Estimates, from a fitted model

For each compound: ML-estimated band gap [electron volts]; ML-estimated elastic modulus [GPa]
Be0.96Hg0.04S, 3.89 144
Ba0.05Be0.95As2, 1.06 113
Si(SeO3)2, 5.75 80
Ag0.13Pb0.87Se, 0.38 51
Cs4SnTe12P4, 1.07 16.3
Rh0.603Al0.067Se2, 0.93 95
La2Ge0.9Si0.1Se5, 1.57 66
Cu3NbS1.98Se2.02, 2.26 64
KZr1.72Ti0.28O6, 3.78 117
Cd0.01Ga0.99P0.99Se0.01, 2.28 131
Eu2RuGe2Se6O, 1.46 54
Y1.5Sb0.5Te1.4Se1.6, 0.63 63
Cu2GeSe2.6S0.4, 1.01 68
RbAg5(AsO4)2, 2.11 36.1
Dy3.92Gd0.08Te3S4, 1.33 64
Br5Hg2Rb, 3.05 17.0